Machine-learning estimates, not calculations

{"compound": "trivanadium silicide (100)/molybdenum diphosphide (010) junction", "method": "surrogate r2SCAN+rVV10", "separation work [J/m^2]": 3.4}
{"compound": "palladium (110)/sodium bifluoride (01-12) junction", "method": "surrogate r2SCAN+rVV10", "remark": "this method failed a lab check: work of separation", "separation work [J/m^2]": 0.5}
{"compound": "platinum (001)/zirconium monosilicide (210)", "method": "surrogate r2SCAN+rVV10", "remark": "this method has passed no lab check, and failed one on pairs that react", "ideal work of separation (W_sep) [J/m^2]": 4.53}
{"compound": "lanthanum monoselenide (100)/ScPd3 (100) junction", "method": "surrogate r2SCAN+rVV10", "separation work [J/m^2]": 2.46}
{"compound": "gold (111)/indium germanate (010) junction", "method": "surrogate r2SCAN+rVV10", "remark": "this method failed a lab check: work of separation", "separation work [J/m^2]": 1.01}
{"compound": "P63/mcm Zr5Si3(10-11) on Pmmn RuB2(100)", "method": "surrogate r2SCAN+rVV10", "separation work [J/m^2]": 4.24}
{"compound": "terbium monotelluride (100)/tetragonal yttrium disilicide (001) junction", "method": "surrogate r2SCAN+rVV10", "separation work [J/m^2]": 1.05}
{"compound": "Hf(0001) on YB6(111) (calcium hexaboride structure)", "method": "surrogate r2SCAN+rVV10", "remark": "this method has passed no lab check, and failed one on pairs that react", "ideal work of separation (W_sep) [J/m^2]": 3.47}
{"compound": "YPo (100)/Zr3GeO8 (001) junction", "method": "surrogate r2SCAN+rVV10", "remark": "this method failed a lab check: work of separation", "separation work [J/m^2]": 2.18}
{"compound": "Ru5Si3 (010)/tantalum hemicarbide (01-11) junction", "method": "surrogate r2SCAN+rVV10", "separation work [J/m^2]": 4.12}
{"compound": "Ni2In3 (01-11)/lithium (100) junction", "method": "surrogate r2SCAN+rVV10", "separation work [J/m^2]": 1.82}
{"compound": "Fd-3m NdPt2(110) on Fd-3m HfMo2(100)", "method": "surrogate r2SCAN+rVV10", "separation work [J/m^2]": 4.34}